- MgAuP [P3m1], (01-13) facet: ML-RPBE Ead of O using RPBE -0.3 eV
- MgO [F-43m], (110) surface: an ML model of the study of adsorption in HSE06 (starting from r²SCAN's structures) DFT-HSE06 adsorption energy of atomic oxygen 2.6 eV
- MnNi3Al2 [P4/mmm], (001) surface: ML-RPBE Ead of N using RPBE -1.0 eV
- Ni2SiSn [Fm-3m], (110) facet: an ML model of the study of adsorption in HSE06 (starting from r²SCAN's structures) E_ads of OH (HSE06) -0.4 eV
- Ti6BN3 [P2_1/m], (100) facet: ML-r2SCAN energy of adsorption of CO (r²SCAN meta-GGA) -3.3 eV
- HfNbCAs [P6_3mc], (10-10) facet: an ML model of the study of adsorption in HSE06 (starting from r²SCAN's structures) E_ads of CO (HSE06) -1.4 eV
- BaAu2SiS4 [P422], (101) facet: an ML model of the study of adsorption in HSE06+D4 (starting from r²SCAN's structures) adsorption energy E_ads of CO calculated using HSE06 with the D4 dispersion correction -0.6 eV
- TiAl3 [I4/mmm], (112) surface: ML-RPBE Ead of C using RPBE 2.0 eV
- K3Rb4H5Pt3 [P4/mbm], (111) facet: an ML model of the study of adsorption in HSE06+D4 (starting from r²SCAN+rVV10's structures) H adsorption energy (HSE06+D4) -0.5 eV
- LiV2O5 [Cmcm], (023) facet: an ML model of the study of adsorption in HSE06+D4 (starting from r²SCAN's structures) H adsorption energy (HSE06+D4) -0.8 eV
- SrIn2As2 [P63/mmc], (10-10) surface: ML-RPBE Ead of H using RPBE 0.1 eV
- Ag [Fm-3m], (111) facet: ML-RPBE Ead of S using RPBE -0.2 eV
- NbRh2Zn [Pmmn], (001) facet: ML-RPBE Ead of S using RPBE -1.6 eV
- Er2FeAl4Ge2 [I4/mmm], (001) facet: ML-RPBE Ead of H using RPBE 0.2 eV
- CaDy3 [P6_3/mmc], (0001) facet: an ML model of the study of adsorption in HSE06 (starting from r²SCAN's structures) DFT-HSE06 adsorption energy of atomic hydrogen -1.1 eV
- PdAuSb2 [P-3m1], (10-10) facet: ML-r2SCAN Ead of H using r²SCAN 0.1 eV
- Ba3Al4O9 [P-1], (100) facet: ML-RPBE Ead of O using RPBE 2.2 eV
- TmU [P4/mmm], (100) facet: ML-RPBE Ead of H using RPBE -0.6 eV
- AlFePd6 [P4/mmm], (201) surface: ML-r2SCAN Ead of O using r²SCAN 0.0 eV
- PdZr2Co3 [P4/mmm], (110) facet: ML-r2SCAN Ead of H using r²SCAN -0.9 eV
- PtSe [R-3m], (10-14) surface: ML-RPBE *CO adsorption energy ΔE from RPBE -0.9 eV
- Fe5GaGe2 [P2/c], (10-1) facet: an ML model of the study of adsorption in HSE06 (starting from r²SCAN's structures) DFT-HSE06 adsorption energy of atomic nitrogen -0.2 eV
- Pd5CdP [P4/mmm], (101) surface: an ML model of the study of adsorption in HSE06+D4 (starting from r²SCAN's structures) H adsorption energy (HSE06+D4) -0.6 eV
- IrSi [Pnma], (011) facet: ML-RPBE Ead of O using RPBE 0.4 eV